These calculated values have been blurred a little, so none is exact.

Within the approximate r2SCAN approximation, the transition level above valence band (+2/+1) for the Mn_{Ga}–Li_{i} complex in wurtzite GaN (P63mc, #186) takes the value about 0.68 eV.
Note on the Sr_{La}–V_{O} complex in rhombohedral LaAlO3: lowest energy found relative to the nearest pair (charge +1, 4.65 Å apart) with approximate r2SCAN is about 0.02 eV.
With approximate HSE06, the binding energy (positive if they attract) (between neutral defects) for the Ge_{Si}–P_{Si} complex in beta-Si3N4 is 0.17 eV.
Method: approximate r2SCAN; property: free energy of segregation to grain boundaries; structure: Ge-doped Pd at 650 K; value: -0.94 eV.
What does approximate r2SCAN give for the segregation energy (from the interior of Si0.75Ge0.25) of the Si0.75Ge0.25/Si(001) interface containing Cu interstitials (impurity sheet density 1.69×10¹⁴ cm⁻²) (remark: the alloy is an ordered stand-in)? -0.15 eV.
Evaluating the electron barrier for Rh3Se8 deposited on BAs(110) (remark: this method failed its lab check) with approximate r²SCAN with HSE06 band edges gives 1.4 eV.
At the approximate r2SCAN level, the free energy of segregation to grain boundaries for Ba in Ag at 750 K is about -1.44 eV.
If you need the segregation energy from the bulk for the Ga-doped a-Ti0.50Si0.50/Si contact (sample 1, dopant on Si site 2 in plane 3, with 4 Si neighbors), approximate r²SCAN (Ansatz, unrelaxed) gives -0.44 eV.
Q: What is the approximate HSE06 binding energy (positive if they attract) (Fermi level at the conduction band's bottom) for the N_{O}–V_{O} complex in rhombohedral LaAlO3 (R-3c, #167)? A: 0.2 eV.
At the approximate HSE06 with spin–orbit coupling level, the shift of the electron barrier for the S_Ge substitutional defect with 3 Ti, 2 Ge and 1 Si nearest neighbors at site 3 in plane 1 of Si0.5Ge0.5/a-Ti0.50(Si,Ge)0.50 interface sample 2 is about 0.15 eV.
According to approximate HSE06, the partition energy (inside Si0.5Ge0.5 less inside Si) for Bi in place of Ge or Si at the interface of Si0.5Ge0.5 on Si(001) (1.69×10¹⁴ per cm²) (remark: the alloy is an ordered stand-in) equals -0.03 eV.
